orthorhombic LaSiN2H (space group Pca21) by ML-r2SCAN+rVV10 → hole mass 1.28 m₀
BaSr2Bi2 (space group P-3m1) by ML-r2SCAN+rVV10 → hole mass 0.78 m₀